Surrogate-model predictions for real and hypothetical materials.

Task: estimate the ML-DFT-r2SCAN result for Sr2AlAgZn6 (space group R-3m).
Answer: imaginary dielectric function ε2 (interband only) at 3 eV 9

Task: estimate the ML-DFT-r2SCAN result for La3Pt4In4 (space group P4/mmm).
Answer: imaginary dielectric function ε2 (interband only) at 3 eV 12

Task: estimate the ML-DFT-r2SCAN result for Mg3Mn6Fe2Co4Rh13 (space group P-31m).
Answer: imaginary dielectric function ε2 (interband only) at 3 eV 16

Task: estimate the ML-DFT-r2SCAN result for Pt15Sn4C (space group P4/mmm).
Answer: imaginary dielectric function ε2 (interband only) at 3 eV 19

Q: What does ML-DFT-r2SCAN give for ZrCoIrGa (space group F-43m)?
A: The imaginary dielectric function ε2 (interband only) at 3 eV is 20.

Q: What does ML-DFT-r2SCAN give for Pd12GeSb3 (space group P4/mmm)?
A: The imaginary dielectric function ε2 (interband only) at 3 eV is 12.

Q: What does ML-DFT-r2SCAN give for Ti3Ni3GeSbP2 (space group P4/mmm)?
A: The imaginary dielectric function ε2 (interband only) at 3 eV is 15.

Q: What does ML-DFT-r2SCAN give for Gd2AgO4 (space group Cmce)?
A: The imaginary dielectric function ε2 (interband only) at 3 eV is 0.71.

Task: estimate the ML-DFT-r2SCAN result for TiCPd (space group P4/nmm).
Answer: imaginary dielectric function ε2 (interband only) at 3 eV 16

Task: estimate the ML-r2SCAN+U+rVV10 result for IrF (space group R-3m).
Answer: imaginary dielectric function ε2 (interband only) at 3 eV 9

Q: What does ML-DFT-r2SCAN give for Au2Zn7Ga (space group P-4m2)?
A: The imaginary dielectric function ε2 (interband only) at 3 eV is 10.

Q: What does ML-DFT-r2SCAN give for La2Rh4ZnP3 (space group P-4m2)?
A: The imaginary dielectric function ε2 (interband only) at 3 eV is 13.

Task: estimate the ML-DFT-r2SCAN result for V2Ga2FePd (space group R-3m).
Answer: imaginary dielectric function ε2 (interband only) at 3 eV 18

Task: estimate the ML-DFT-r2SCAN result for BaRh3P2 (space group P-6m2).
Answer: imaginary dielectric function ε2 (interband only) at 3 eV 11

Task: estimate the ML-DFT-r2SCAN result for Hf4AgPd (space group Cmmm).
Answer: imaginary dielectric function ε2 (interband only) at 3 eV 15

Q: What does ML-DFT-r2SCAN give for CaBi2TeO8 (space group C2/m)?
A: The imaginary dielectric function ε2 (interband only) at 3 eV is 1.9.

Task: estimate the ML-DFT-r2SCAN result for BaCu3Ge2IrPd3 (space group I-4m2).
Answer: imaginary dielectric function ε2 (interband only) at 3 eV 10

Q: What does ML-DFT-r2SCAN give for TaNiTe7Pt7 (space group P6/m)?
A: The imaginary dielectric function ε2 (interband only) at 3 eV is 13.

Task: estimate the ML-DFT-r2SCAN result for Ca10Lu2MgTi12In3 (space group P21).
Answer: imaginary dielectric function ε2 (interband only) at 3 eV 9

Q: What does ML-DFT-r2SCAN give for U3Al6Cu12Ag8Ru3 (space group Amm2)?
A: The imaginary dielectric function ε2 (interband only) at 3 eV is 12.

Q: What does ML-DFT-r2SCAN give for Sc8GaSe4S3 (space group R-3m)?
A: The imaginary dielectric function ε2 (interband only) at 3 eV is 4.9.

Task: estimate the ML-DFT-r2SCAN result for SrHfAu4 (space group P4/mmm).
Answer: imaginary dielectric function ε2 (interband only) at 3 eV 10

Q: What does ML-DFT-r2SCAN give for Sr2La5Au4 (space group Fmmm)?
A: The imaginary dielectric function ε2 (interband only) at 3 eV is 4.7.

Q: What does ML-DFT-r2SCAN give for TlNi9Si2 (space group P4/mmm)?
A: The imaginary dielectric function ε2 (interband only) at 3 eV is 10.

Task: estimate the ML-DFT-r2SCAN result for SrRh2Si3 (space group Cmcm).
Answer: imaginary dielectric function ε2 (interband only) at 3 eV 11

Q: What does ML-DFT-r2SCAN give for Mg2ZnIn (space group P4/mmm)?
A: The imaginary dielectric function ε2 (interband only) at 3 eV is 7.5.

Task: estimate the ML-r2SCAN+rVV10 result for GeRhSe5 (space group Cmcm).
Answer: imaginary dielectric function ε2 (interband only) at 3 eV 12

Q: What does ML-DFT-r2SCAN give for Sc3RuPd3 (space group C2/m)?
A: The imaginary dielectric function ε2 (interband only) at 3 eV is 13.

Q: What does ML-DFT-r2SCAN give for Y3Mg5 (space group Fdd2)?
A: The imaginary dielectric function ε2 (interband only) at 3 eV is 9.

Task: estimate the ML-DFT-r2SCAN result for La6CuGe2 (space group Fm-3m).
Answer: imaginary dielectric function ε2 (interband only) at 3 eV 12

Q: What does ML-DFT-r2SCAN give for CaFPt2 (space group P21/m)?
A: The imaginary dielectric function ε2 (interband only) at 3 eV is 9.

Task: estimate the ML-DFT-r2SCAN result for Ti3Pt (space group Pm-3n).
Answer: imaginary dielectric function ε2 (interband only) at 3 eV 10